These calculated values have been blurred a little, so none is exact

approximate HSE06 gives a complex of the As vacancy and the Zn-on-Ga substitution at nearest-neighbour separation in In0.5Ga0.5As, with In and Ga in alternate (001) planes (the real alloy is mostly random) a binding energy (positive if they attract) (Zn_Ga(-1) + v_As(+1) → Zn_Ga–v_As(0)) of 0.79 eV.
approximate HSE06 gives the nearest-neighbour configuration of the Y_Zr substitutional defect and Al occupying one Zr site in Hf0.5Zr0.5O2 in hafnia's polar orthorhombic form, with Hf and Zr in alternate (001) planes an association energy for Al_Zr(-1) + Y_Zr(-1) → Al_Zr–Y_Zr(-2) of -0.3 eV.
approximate HSE06 predicts that Nb at a Hf site paired with a N_i interstitial in monoclinic HfO2 (P21/c) (remark: Nb_Hf–N_i can rearrange into a lower defect) has a position of the +3/+2 level above the VBM of 1.37 eV.
approximate HSE06 predicts that Ga on Mg's site next to a vacancy of Mg in B1 MgO has a binding energy (positive if they attract) (Ga_Mg(-1) + v_Mg(-2) → Ga_Mg–v_Mg(-3)) of -0.43 eV.
approximate HSE06 gives In interstitial in charge state +3 in GeO2 (P3121) (α-quartz) a kinetic barrier to long-range diffusion (along [0 0 1]) of 0.44 eV.
approximate HSE06 predicts that N on O's site next to N on O's site in cubic Sc2O3 (Ia-3) (remark: the host may rearrange around N_O–N_O(+4)) has a depth of the +4/+3 level below the CBM of 4.67 eV.
approximate HSE06 gives a vacancy on the Mo sublattice immediately neighbouring O at a site normally held by S in 2H-MoS2 a pair binding energy for a Fermi level at mid-gap of 0.47 eV.
approximate HSE06 gives C on N's site next to Si on Al's site in wurtzite AlN (P63mc) a CBM-referenced depth of ε(+1/0) of 4.16 eV.